Estimated by a model fitted to DFT

Calculations on cubic CoSi(100)/bcc Li(100) with surrogate r2SCAN+rVV10 yield a W_sep of 2.11 J/m2.